# Neural-network predictions for real and hypothetical materials (not calculations)

ML-DFT (r2SCAN) run on tetragonal Sc-Pt-Zn compound ScPt₂Zn (space group I4/mmm) finished: highest plasma frequency = 8.19 eV
ML-DFT (r2SCAN) run on Ba2Cu6GeBi (space group C2/m) finished: highest plasma frequency = 3.47 eV
ML-DFT (r2SCAN) run on Sr2Ru3CuGa4 (space group R-3m) finished: highest plasma frequency = 3.72 eV
ML-DFT (r2SCAN) run on orthorhombic Mn-Co-Au compound MnCo₂Au₅ (space group Fmm2) finished: highest plasma frequency = 5.44 eV
ML-r2SCAN+rVV10 run on monoclinic barium strontium lanthanum selenide (BaSrLa₂Se₄) (space group P2/m) finished: highest plasma frequency = 3.87 eV
ML-DFT (r2SCAN) run on orthorhombic copper silver zinc silicide (Cu₂Ag₆Zn₃Si₂) (space group Cmmm) finished: highest plasma frequency = 6.67 eV
ML-DFT (r2SCAN) run on tetragonal lithium copper tin germanide (LiCu₂SnGe) (space group P4/nmm) finished: highest plasma frequency = 6.98 eV
ML-DFT (r2SCAN) run on tetragonal Sc-Rh-Pt compound Sc₃Rh₂Pt (space group P4/mmm) finished: highest plasma frequency = 5.81 eV